{"compound": "BrCrO4Sr2", "space_group": "P1", "system": "at a temperature of 300 K", "method": "ML-r2SCAN+U", "median vg (heat carriers) [km s⁻¹]": 2.25}
{"compound": "In4Te3", "space_group": "Pnnm", "system": "at 300 K", "method": "ML-r2SCAN+rVV10", "median vg (heat carriers) [km s⁻¹]": 1.35}
{"compound": "Cr2Pb2SeS3O16", "space_group": "Cm", "system": "at 300 K", "method": "ML-r2SCAN+U", "median vg (heat carriers) [km s⁻¹]": 1.85}
{"compound": "O64Si31Sn", "space_group": "C2", "system": "at a temperature of 300 K", "method": "ML-DFT-r2SCAN", "median vg (heat carriers) [km s⁻¹]": 2.85}
{"compound": "Ag2HgS4Si", "space_group": "I-4", "system": "at a temperature of 300 K", "method": "ML-DFT-r2SCAN", "median vg (heat carriers) [km s⁻¹]": 1.23}
{"compound": "Hf3NiS6", "space_group": "P31m", "system": "at a temperature of 300 K", "method": "ML-DFT-r2SCAN", "median vg (heat carriers) [km s⁻¹]": 2.39}
{"compound": "Hf2Nd2O7 pyrochlore", "system": "at a temperature of 300 K", "method": "ML-DFT-r2SCAN", "median vg (heat carriers) [km s⁻¹]": 3.06}
{"compound": "K2O3Ti", "space_group": "Cmce", "system": "at a temperature of 300 K", "method": "ML-DFT-r2SCAN", "median vg (heat carriers) [km s⁻¹]": 2.61}
{"compound": "GaO5ScSr2", "space_group": "Cmc21", "system": "at a temperature of 300 K", "method": "ML-r2SCAN+U", "median vg (heat carriers) [km s⁻¹]": 2.96}
{"compound": "Na2Se3Ti", "space_group": "C2/m", "system": "at a temperature of 300 K", "method": "ML-DFT-r2SCAN", "median vg (heat carriers) [km s⁻¹]": 2.15}
{"compound": "AlCuSTe", "space_group": "I212121", "system": "at a temperature of 300 K", "method": "ML-DFT-r2SCAN", "median vg (heat carriers) [km s⁻¹]": 2.37}
{"compound": "BSe3Si", "space_group": "P-31m", "system": "at a temperature of 300 K", "method": "ML-r2SCAN+rVV10", "median vg (heat carriers) [km s⁻¹]": 2.74}
{"compound": "MgO4W", "space_group": "I41md", "system": "at a temperature of 300 K", "method": "ML-DFT-r2SCAN", "median vg (heat carriers) [km s⁻¹]": 3.13}
{"compound": "As2O6Sr", "space_group": "P63/mcm", "system": "at a temperature of 300 K", "method": "ML-DFT-r2SCAN", "median vg (heat carriers) [km s⁻¹]": 3.44}
{"compound": "BaCdO6Te2", "space_group": "C2/c", "system": "at a temperature of 300 K", "method": "ML-DFT-r2SCAN", "median vg (heat carriers) [km s⁻¹]": 1.63}
{"compound": "Fe4O7Zn", "space_group": "C2/c", "system": "at a temperature of 300 K", "method": "ML-DFT-r2SCAN", "median vg (heat carriers) [km s⁻¹]": 2.82}
{"compound": "MgSeO4·2H2O", "space_group": "I-43d", "system": "at a temperature of 300 K", "method": "ML-DFT-r2SCAN", "median vg (heat carriers) [km s⁻¹]": 2.67}
{"compound": "Ca2O4Pd", "space_group": "P4122", "system": "at a temperature of 300 K", "method": "ML-DFT-r2SCAN", "median vg (heat carriers) [km s⁻¹]": 3.29}
{"compound": "BaCaSi", "space_group": "P4/nmm", "system": "at 300 K", "method": "ML-DFT-r2SCAN", "median vg (heat carriers) [km s⁻¹]": 2.01}
{"compound": "ErMgRbTe3", "space_group": "Cmcm", "system": "at a temperature of 300 K", "method": "ML-r2SCAN+rVV10", "median vg (heat carriers) [km s⁻¹]": 1.35}
{"compound": "Na2NbO4Rb", "space_group": "I-42m", "system": "at a temperature of 300 K", "method": "ML-DFT-r2SCAN", "median vg (heat carriers) [km s⁻¹]": 2.28}
{"compound": "AsS3Tl3", "space_group": "P213", "system": "at a temperature of 300 K", "method": "ML-DFT-r2SCAN", "median vg (heat carriers) [km s⁻¹]": 1.000}
{"compound": "Mg8AlIn6AgTe19", "space_group": "P-1", "system": "at 300 K", "method": "ML-DFT-r2SCAN", "median vg (heat carriers) [km s⁻¹]": 1.49}
{"compound": "BaIn2Te4", "space_group": "P-1", "system": "at a temperature of 300 K", "method": "ML-r2SCAN+rVV10", "median vg (heat carriers) [km s⁻¹]": 1.35}
{"compound": "BaGeNiO4", "space_group": "P2/m", "system": "at a temperature of 300 K", "method": "ML-DFT-r2SCAN", "median vg (heat carriers) [km s⁻¹]": 2.45}
{"compound": "V(OH)2N", "space_group": "Pc", "system": "at 300 K", "method": "ML-r2SCAN+rVV10", "median vg (heat carriers) [km s⁻¹]": 3.38}
{"compound": "Cs2Te3", "space_group": "Cmc21", "system": "at a temperature of 300 K", "method": "ML-r2SCAN+rVV10", "median vg (heat carriers) [km s⁻¹]": 1.187}
{"compound": "CaNi3(CO3)4", "space_group": "P-1", "system": "at 300 K", "method": "ML-r2SCAN+U", "median vg (heat carriers) [km s⁻¹]": 3.18}
{"compound": "Mg3O9Sb2Sr", "space_group": "P-1", "system": "at a temperature of 300 K", "method": "ML-DFT-r2SCAN", "median vg (heat carriers) [km s⁻¹]": 3.35}
{"compound": "Na2O2Sn", "space_group": "C2/c", "system": "at a temperature of 300 K", "method": "ML-DFT-r2SCAN", "median vg (heat carriers) [km s⁻¹]": 2.31}
{"compound": "Mg2O13SrV4", "space_group": "R-3", "system": "at a temperature of 300 K", "method": "ML-DFT-r2SCAN", "median vg (heat carriers) [km s⁻¹]": 2.51}
{"compound": "Ge2Mg2NSb3", "space_group": "C2", "system": "at a temperature of 300 K", "method": "ML-DFT-r2SCAN", "median vg (heat carriers) [km s⁻¹]": 2.07}